Machine-learning estimates, not calculations

1. Mo$_2$N(001) [I4$_1$/amd]/PbS(111) [Fm$\bar{3}$m] junction: ML-r2SCAN+rVV10 (remark: this method failed a lab check: work of separation) work of separation 0.91 J/m²
2. Ti$_3$AlC$_2$(0001) [P6$_3$/mmc]/NbTe$_2$(20$\bar{1}$) [C2/m] junction: ML-r2SCAN+rVV10 work of separation 2.43 J/m²
3. PaIr$_3$(110) [Pm$\bar{3}$m]/Ba$_2$SnO$_4$(001) [I4/mmm] junction: ML-r2SCAN+rVV10 (remark: this method failed a lab check: work of separation) work of separation 1.27 J/m²
4. Pm-3m YAg(110) on Fm-3m HfB12(111): ML-r2SCAN+rVV10 work of separation 3.94 J/m²